{"formula": "Ag₂PdAs₂O₇", "sg": "C2/c", "xc": "ML-r2SCAN", "elastic stiffness constant C44 [GPa]": 12}
{"formula": "CaAu₂Y", "sg": "P6₃/mmc", "xc": "ML-r2SCAN", "elastic stiffness constant C44 [GPa]": 26}
{"formula": "HfGa₂O₅", "sg": "P2₁/c", "xc": "ML-r2SCAN", "elastic stiffness constant C44 [GPa]": 83}
{"formula": "La6Zn2SnAu4", "sg": "I4/m", "xc": "ML-r2SCAN", "elastic stiffness constant C44 [GPa]": 19}
{"formula": "Zr₄MnAgP₂", "sg": "Pm", "xc": "ML-r2SCAN", "elastic stiffness constant C44 [GPa]": 89}
{"formula": "BaMgCr₁₂Ga₄Au₂", "sg": "P1̄", "xc": "ML-r2SCAN", "elastic stiffness constant C44 [GPa]": 48}
{"formula": "VZnPd₂", "sg": "P4/mmm", "xc": "ML-r2SCAN", "elastic stiffness constant C44 [GPa]": 100}
{"formula": "Li₂YScSi₂", "sg": "F4̄3m", "xc": "ML-r2SCAN", "elastic stiffness constant C44 [GPa]": 50}
{"formula": "La₃ScFe₂O₉", "sg": "P3̄m1", "xc": "ML-r2SCAN and HSE06", "elastic stiffness constant C44 [GPa]": 95}
{"formula": "SrRuPdP₂", "sg": "I4̄m2", "xc": "ML-r2SCAN", "elastic stiffness constant C44 [GPa]": 30}
{"formula": "TaRhP", "sg": "Pnma", "xc": "ML-r2SCAN", "elastic stiffness constant C44 [GPa]": 98}
{"formula": "Sc24Ga24Ni7Ir14PtRh2", "sg": "P-62m", "xc": "ML-r2SCAN", "elastic stiffness constant C44 [GPa]": 58}
{"formula": "SnSe", "sg": "Cmc2₁", "xc": "ML-r2SCAN+rVV10", "elastic stiffness constant C44 [GPa]": 14}
{"formula": "Ba₆Sr₅Ca₄Ni₁₀", "sg": "Cmmm", "xc": "ML-r2SCAN+rVV10", "elastic stiffness constant C44 [GPa]": 10}
{"formula": "Y6SbSe5", "sg": "C2/m", "xc": "ML-r2SCAN", "elastic stiffness constant C44 [GPa]": 65}
{"formula": "Pb2CdRuO6", "sg": "P-1", "xc": "ML-r2SCAN", "elastic stiffness constant C44 [GPa]": 35}
{"formula": "Rb4TiSiO6", "sg": "Pnma", "xc": "ML-r2SCAN", "elastic stiffness constant C44 [GPa]": 18}
{"formula": "Mo3CrC3", "sg": "Pmn21", "xc": "ML-r2SCAN", "elastic stiffness constant C44 [GPa]": 167}
{"formula": "BaMoCO₅F₂", "sg": "P2₁/c", "xc": "ML-r2SCAN", "elastic stiffness constant C44 [GPa]": 26}
{"formula": "InGa₃Fe₂Ge₆", "sg": "P4/mmm", "xc": "ML-r2SCAN", "elastic stiffness constant C44 [GPa]": 39}
{"formula": "Mg₄Pd₂V₅", "sg": "P2/m", "xc": "ML-r2SCAN", "elastic stiffness constant C44 [GPa]": 50}
{"formula": "Ce₄Zr₄CoNiAs₄Rh₂", "sg": "P1̄", "xc": "ML-r2SCAN", "elastic stiffness constant C44 [GPa]": 56}
{"formula": "Nb14GaGe7Pt4", "sg": "P21", "xc": "ML-r2SCAN", "elastic stiffness constant C44 [GPa]": 86}
{"formula": "Ba9Si3W2O20", "sg": "P3m1", "xc": "ML-r2SCAN+U", "elastic stiffness constant C44 [GPa]": 36}
{"formula": "Sr9Hg3I8O8", "sg": "Cm", "xc": "ML-r2SCAN", "elastic stiffness constant C44 [GPa]": 14}
{"formula": "Mn₂WS₄", "sg": "P1", "xc": "ML-r2SCAN", "elastic stiffness constant C44 [GPa]": 27}
{"formula": "CrNb₂Se₆", "sg": "C2/m", "xc": "ML-r2SCAN+rVV10", "elastic stiffness constant C44 [GPa]": 29}
{"formula": "Fe₂IrSc", "sg": "Pm3̄m", "xc": "ML-r2SCAN", "elastic stiffness constant C44 [GPa]": 83}
{"formula": "YInCl", "sg": "P3̄m1", "xc": "ML-r2SCAN+rVV10", "elastic stiffness constant C44 [GPa]": 13}
{"formula": "RuRh₆Al", "sg": "P4/mmm", "xc": "ML-r2SCAN", "elastic stiffness constant C44 [GPa]": 181}
{"formula": "Rb2LiMnO4", "sg": "Cmc21", "xc": "ML-r2SCAN+U", "elastic stiffness constant C44 [GPa]": 11}
{"formula": "SmRhSb", "sg": "Pnma", "xc": "ML-r2SCAN", "elastic stiffness constant C44 [GPa]": 56}